NaLiTa4F22 (C2/m) / ML-r²SCAN shifted to the HSE06 gap / birefringence at 589 nm 0.0175